Machine-learning estimates, not calculations

* I4/mmm WSi2(110) on Pm-3m NdB6(111): ML-estimated r2SCAN+rVV10 ideal work of separation (W_sep) 2.34 J/m^2
* Fd-3m LaRh2(110) on P2_1/c Sr2B2O5(101): ML-estimated r2SCAN+rVV10 (remark: this method failed a lab check: work of separation) ideal work of separation (W_sep) 1.31 J/m^2
* P4_2/mnm TiO2(100) on R-3 CaMgC2O6(10-14): ML-estimated r2SCAN+rVV10 ideal work of separation (W_sep) 0.81 J/m^2
* P6/mmm YSi2(10-11) on P6_3/mmc Ti2AlC(0001): ML-estimated r2SCAN+rVV10 ideal work of separation (W_sep) 3.55 J/m^2
* Fm-3m Pt(110) on R-3m PtCoO2(0001): ML-estimated r2SCAN+rVV10 ideal work of separation (W_sep) 4.85 J/m^2
* Pnma PtSi(101) on Cmcm ScGe(010): ML-estimated r2SCAN+rVV10 ideal work of separation (W_sep) 2.95 J/m^2
* I-42m Cu2ZnGeS4(110) on R3m GeTe(11-20): ML-estimated r2SCAN+rVV10 ideal work of separation (W_sep) 0.59 J/m^2
* Fm-3m Co(111) on Pm-3m KZnF3(100): ML-estimated r2SCAN+rVV10 (remark: this method failed a lab check: work of separation) ideal work of separation (W_sep) 1 J/m^2
* Im-3m Mo(110) on Cmcm YGe3(010): ML-estimated r2SCAN+rVV10 ideal work of separation (W_sep) 4.2 J/m^2
* P6/mmm LaGa2(0001) on P-3m1 TiSe2(0001): ML-estimated r2SCAN+rVV10 ideal work of separation (W_sep) 2.26 J/m^2
* P213 RhSi(111) on P6/mmm BaAg5(0001): ML-estimated r2SCAN+rVV10 ideal work of separation (W_sep) 2.41 J/m^2
* Zr(0001) on a B-ended ScB2(11−21) substrate: ML-estimated r2SCAN+rVV10 (remark: this method has passed no lab check, and failed one on pairs that react) separation work 4.96 J/m^2
* P6_3/mmc Zr(10-10) on Pm-3m PdCu3(100): ML-estimated r2SCAN+rVV10 ideal work of separation (W_sep) 3.91 J/m^2
* Cmc21 Ca3Ti2O7(100) on Pnma BaI2(100): ML-estimated r2SCAN+rVV10 ideal work of separation (W_sep) 0.34 J/m^2
* Fd-3m HfW2(111) on Fd-3m PrMg2(111): ML-estimated r2SCAN+rVV10 ideal work of separation (W_sep) 3.44 J/m^2
* Fm-3m Ni(100) on R-3 CaSnO3(10-14): ML-estimated r2SCAN+rVV10 (remark: this method failed a lab check: work of separation) ideal work of separation (W_sep) 1.72 J/m^2
* P63/mmc MnBi(10-10) on P6/mmm LaGa2(10-12): ML-estimated r2SCAN+rVV10 ideal work of separation (W_sep) 1.51 J/m^2
* P4_132 Nb3Al2C(100) on P6/mmm TaB2(10-12): ML-estimated r2SCAN+rVV10 ideal work of separation (W_sep) 4.03 J/m^2
* P4_2/mnm MgH2(110) on I4/mmm Ba2HfS4(110): ML-estimated r2SCAN+rVV10 ideal work of separation (W_sep) 0.78 J/m^2
* Fm-3m InTe(100) on P63/mmc Hf(10-10): ML-estimated r2SCAN+rVV10 ideal work of separation (W_sep) 2.26 J/m^2
* Pbam Ru5Si3(110) on Fm-3m KBr(110): ML-estimated r2SCAN+rVV10 (remark: this method failed a lab check: work of separation) ideal work of separation (W_sep) 0.66 J/m^2
* Fd-3m HfMo2(100) on Pm-3m TmAu(100): ML-estimated r2SCAN+rVV10 ideal work of separation (W_sep) 3.61 J/m^2
* C2/c Cu6Sn5(001) on C2/m Nb2Se(001): ML-estimated r2SCAN+rVV10 ideal work of separation (W_sep) 1.23 J/m^2
* Cmcm DyCl3(021) on Pnma LaYO3(110): ML-estimated r2SCAN+rVV10 ideal work of separation (W_sep) 0.79 J/m^2